Output of a DFT surrogate for real and hypothetical materials (not first-principles results):

Q: What does ML-r2SCAN meta-GGA give for FeIr6In (P4/mmm)?
A: The reflectance at 633 nm is 71.4 %.

Q: What does ML-r2SCAN meta-GGA give for Ga2Zn2CaMg (No. 164)?
A: The reflectance at 633 nm is 61.7 %.

Q: What does ML-r2SCAN meta-GGA give for Zn14GaSiAg3Ir3 (Amm2)?
A: The reflectance at 633 nm is 61.7 %.

Q: What does ML-r2SCAN meta-GGA give for RhZrTiHf (No. 216)?
A: The reflectance at 633 nm is 58.9 %.

Q: What does ML-r2SCAN meta-GGA give for Al2Ru2Nb2HfMg (No. 115)?
A: The reflectance at 633 nm is 55.0 %.

Q: What does ML-r2SCAN+rVV10 give for Ba3SrCaGa2Bi5 (Cmm2)?
A: The reflectance at 633 nm is 39.2 %.

Q: What does ML-r2SCAN meta-GGA give for Au4Bi2YCa (No. 6)?
A: The reflectance at 633 nm is 58.8 %.

Task: estimate the ML-r2SCAN meta-GGA result for ScSiGa (No. 107).
Answer: reflectance at 633 nm 60.0 %

Task: estimate the ML-r2SCAN meta-GGA result for Al5Ag12Sr2 (No. 166).
Answer: reflectance at 633 nm 74.8 %

Task: estimate the ML-r2SCAN meta-GGA result for Pt6MgY (No. 123).
Answer: reflectance at 633 nm 52.8 %

Task: estimate the ML-r2SCAN meta-GGA result for Rh16Ga4Al6Y3La2Sr (No. 194).
Answer: reflectance at 633 nm 57.9 %

Task: estimate the ML-r2SCAN meta-GGA result for Zn3RuBa2 (No. 166).
Answer: reflectance at 633 nm 50.3 %

Task: estimate the ML-r2SCAN meta-GGA result for ZrPd11Al (C2/m).
Answer: reflectance at 633 nm 62.7 %

Task: estimate the ML-r2SCAN meta-GGA result for Pd5Cu3Co2Zn5Ca5 (No. 115).
Answer: reflectance at 633 nm 65.8 %

Task: estimate the ML-r2SCAN meta-GGA result for Al2Zn3Ti4 (No. 12).
Answer: reflectance at 633 nm 53.2 %

Task: estimate the ML-r2SCAN meta-GGA result for Ba2NiAl (Amm2).
Answer: reflectance at 633 nm 53.3 %

Q: What does ML-r2SCAN+rVV10 give for SrRa2GeO (No. 123)?
A: The reflectance at 633 nm is 37.5 %.

Q: What does ML-r2SCAN meta-GGA give for Sn2ZrRhSc4 (No. 166)?
A: The reflectance at 633 nm is 49.1 %.

Task: estimate the ML-r2SCAN meta-GGA result for IrMg11Sr (No. 12).
Answer: reflectance at 633 nm 72.0 %

Q: What does ML-r2SCAN meta-GGA give for Al5IrY (No. 123)?
A: The reflectance at 633 nm is 52.8 %.

Task: estimate the ML-r2SCAN meta-GGA result for Bi5Ag12Nb18Ti5 (No. 200).
Answer: reflectance at 633 nm 58.4 %

Task: estimate the ML-r2SCAN meta-GGA result for Pb6Ga2TaMg2Lu10 (No. 139).
Answer: reflectance at 633 nm 51.8 %

Q: What does ML-r2SCAN meta-GGA give for TiAl5Pd6 (No. 71)?
A: The reflectance at 633 nm is 60.0 %.

Q: What does ML-r2SCAN meta-GGA give for Ag3NiY2Sb4 (No. 115)?
A: The reflectance at 633 nm is 53.8 %.

Task: estimate the ML-r2SCAN meta-GGA result for Pt2PdTa (No. 123).
Answer: reflectance at 633 nm 53.2 %

Task: estimate the ML-r2SCAN+rVV10 result for HfCaSb (No. 129).
Answer: reflectance at 633 nm 37.7 %

Q: What does ML-r2SCAN meta-GGA give for ZrZn11Y (C2/m)?
A: The reflectance at 633 nm is 55.5 %.

Task: estimate the ML-r2SCAN meta-GGA result for Ir2ThAs4 (No. 227).
Answer: reflectance at 633 nm 43.9 %

Task: estimate the ML-r2SCAN meta-GGA result for Cu3VMnBa2P6 (No. 10).
Answer: reflectance at 633 nm 42.0 %

Q: What does ML-r2SCAN meta-GGA give for Hf3Ir2Ga (P4/mmm)?
A: The reflectance at 633 nm is 56.2 %.

Task: estimate the ML-r2SCAN meta-GGA result for Zr5SiSb2 (No. 140).
Answer: reflectance at 633 nm 50.3 %

Q: What does ML-r2SCAN meta-GGA give for Ru2MnCo (No. 225)?
A: The reflectance at 633 nm is 66.4 %.